Surrogate-model predictions for materials that may not exist (not simulated directly)

- melt-quenched amorphous ZrO₂-BaO-Al₂O₃ (molar ratio 51.7:33.3:14.9): ML-r²SCAN+rVV10 (remark: a learned potential made the glass) E_form -3.5 eV atom⁻¹
- amorphous C58Si36O6 at 2.133 g/cm³: ML-r²SCAN+rVV10 (remark: a learned potential made the glass) E_form 0.3 eV atom⁻¹
- a-Fe₆₅P₂₂B₁₃: ML-r2SCAN meta-GGA (remark: a learned potential made the glass) E_form -0.1 eV atom⁻¹
- melt-quenched amorphous Te₈₀Se₁₆Sb₄: ML-r²SCAN+rVV10 (remark: a learned potential made the glass) E_form 0.1 eV atom⁻¹
- a-Mo₆₉Zr₃₁: ML-r2SCAN meta-GGA (remark: a learned potential made the glass) E_form 0.2 eV atom⁻¹
- a-W₇₆Ge₂₄: ML-r2SCAN meta-GGA (remark: a learned potential made the glass) E_form 0.4 eV atom⁻¹
- amorphous Zn55Ga26In19 oxide: ML-r²SCAN+rVV10 (remark: a learned potential made the glass) E_form -1.7 eV atom⁻¹
- melt-quenched amorphous Te₃₂Ge₂₈S₂₆Sn₁₄: ML-r²SCAN+rVV10 (remark: a learned potential made the glass) E_form -0.1 eV atom⁻¹
- melt-quenched amorphous Bi₂O₃-P₂O₅-HfO₂-ZnO (molar ratio 31.8:19.7:33.3:15.2): ML-r²SCAN+rVV10 (remark: a learned potential made the glass) E_form -2.3 eV atom⁻¹
- a-Cu₅₀La₃₈Ni₁₂: ML-r2SCAN meta-GGA (remark: a learned potential made the glass) E_form -0.1 eV atom⁻¹
- melt-quenched amorphous Zr₅₄Te₂₉In₁₇: ML-r²SCAN+rVV10 (remark: a learned potential made the glass) E_form -0.5 eV atom⁻¹
- amorphous Fe62Ti26Al12 oxide: ML-r²SCAN+rVV10 (remark: a learned potential made the glass) E_form -2.6 eV atom⁻¹
- amorphous Zr32Hf30Nb26Al12 oxide: ML-r²SCAN+rVV10 (remark: a learned potential made the glass) E_form -3.4 eV atom⁻¹
- melt-quenched amorphous Te₂₉Se₂₈Ge₂₇Sb₁₆: ML-r²SCAN+rVV10 (remark: a learned potential made the glass) E_form -0.1 eV atom⁻¹
- amorphous Sc78Si11Hf6Mg5 oxide: ML-r²SCAN+rVV10 (remark: a learned potential made the glass) E_form -3.7 eV atom⁻¹
- melt-quenched amorphous S₄₀Sb₃₃Y₂₇: ML-r²SCAN+rVV10 (remark: a learned potential made the glass) E_form -1.1 eV atom⁻¹
- melt-quenched amorphous Ta₂O₅-GeO₂-SiO₂ (molar ratio 42.9:37.1:20): ML-r²SCAN+rVV10 (remark: a learned potential made the glass) E_form -2.7 eV atom⁻¹
- melt-quenched amorphous Mg₀.₅₃Hf₀.₄₇O₁.₀₉N₀.₂₆: ML-r²SCAN+rVV10 (remark: a learned potential made the glass) E_form -3.0 eV atom⁻¹
- melt-quenched amorphous Si₀.₅₄N₀.₀₈H₀.₃₈ (ρ = 1.798 g/cm³): ML-r²SCAN+rVV10 (remark: a learned potential made the glass) E_form 0.0 eV atom⁻¹
- amorphous Ag80Zn20 oxide: ML-r²SCAN+rVV10 (remark: a learned potential made the glass) E_form -0.6 eV atom⁻¹
- melt-quenched amorphous Ge₅₉Se₁₉Te₁₉Sb₃: ML-r²SCAN+rVV10 (remark: a learned potential made the glass) E_form 0.0 eV atom⁻¹
- melt-quenched amorphous HfO₂-SiO₂-TiO₂-B₂O₃ (molar ratio 59.5:27.7:10.3:2.6): ML-r²SCAN+rVV10 (remark: a learned potential made the glass) E_form -3.4 eV atom⁻¹
- a-Fe₃₁Co₃₁Ta₂₂Nb₁₆: ML-r2SCAN meta-GGA (remark: a learned potential made the glass) E_form 0.1 eV atom⁻¹
- melt-quenched amorphous Al₂O₃-SiO₂-Y₂O₃ (molar ratio 35.2:59.2:5.6): ML-r²SCAN+rVV10 (remark: a learned potential made the glass) E_form -3.1 eV atom⁻¹